{"formula": "TbErFe₆Sn₆Os(001) surface", "sg": "P4/mmm", "xc": "ML-RPBE", "adsorption energy of H by RPBE [eV]": -0.32}
{"formula": "Ti3ZrC2", "sg": "P63/mmc", "case": "(0001) surface", "xc": "ML-RPBE", "adsorption energy of H by RPBE [eV]": -1.23}
{"formula": "Mg₆NbAl₃Hg₂Ir(100) surface", "sg": "F4̄3m", "xc": "an ML model of the study of adsorption in HSE06 (starting from r2SCAN's structures)", "adsorption energy of H by HSE06 [eV]": -0.56}
{"formula": "LaTh₂Ga₆Cu₂Pd₄(110) surface", "sg": "Cm", "xc": "ML-RPBE", "adsorption energy of O by RPBE [eV]": -1.67}
{"formula": "ScRe₄Mo₅C₅NO₂(101̄0) surface", "sg": "P3̄m1", "xc": "ML-RPBE", "adsorption energy of O by RPBE [eV]": -0.96}
{"formula": "Ir4Ga8B", "sg": "I41/acd", "case": "(110) surface", "xc": "ML-BEEF-vdW, on RPBE's structures", "adsorption energy of CO by BEEF-vdW [eV]": -1.26}
{"formula": "Ti₂Br₂F(001) surface", "sg": "I4/mmm", "xc": "ML-RPBE", "adsorption energy of H by RPBE [eV]": 0.53}
{"formula": "LiMgSn(110) surface", "sg": "F4̄3m", "xc": "ML-RPBE", "adsorption energy of O by RPBE [eV]": -0.92}
{"formula": "SrMg2P2", "sg": "I4/mmm", "case": "(103) surface", "xc": "ML-r²SCAN", "adsorption energy of OH by r2SCAN [eV]": -0.58}
{"formula": "Tl₃CeBi₂S₆(111̄) surface", "sg": "C2/m", "xc": "an ML model of the study of adsorption in HSE06 (starting from r2SCAN+rVV10's structures)", "adsorption energy of O by HSE06 [eV]": 1.17}
{"formula": "La₁₂Sc₈MnPd₉(101̄) surface", "sg": "P1̄", "xc": "ML-RPBE", "adsorption energy of S by RPBE [eV]": -3.47}
{"formula": "VNi₆Pd(001) surface", "sg": "P4/mmm", "xc": "ML-r²SCAN", "adsorption energy of H2O by r2SCAN [eV]": -0.47}